Approximate values from a learned model for real and hypothetical materials (not simulated directly):

the junction between In₀.₆₂₅Ga₀.₃₇₅As₀.₈₇₅Sb₀.₁₂₅ and InP on a (001) InP substrate was studied in ML-HSE06 + spin-orbit coupling (remark: this method failed a lab check), where its conduction band step from In₀.₆₂₅Ga₀.₃₇₅As₀.₈₇₅Sb₀.₁₂₅ to InP equals 0.37 eV.

the junction between Si₁₋ₓGeₓ (x = 0.375) and ZnₓCd₁₋ₓS (x = 0.375) on a (001) Si₀.₉₀₆₂₅Ge₀.₀₉₃₇₅ substrate was studied in ML-HSE06 + spin-orbit coupling (remark: this method failed a lab check), where its conduction band step from Si₀.₆₂₅Ge₀.₃₇₅ to Zn₀.₃₇₅Cd₀.₆₂₅S equals -0.24 eV.